Surrogate-model predictions for possibly hypothetical materials

Formula  Space group  Method  Bulk modulus [GPa]
Mg2Sc12V7SnRu10  P-421m  ML-r2SCAN  122
Be₃ZnTe₄  #156  ML-r2SCAN+rVV10  58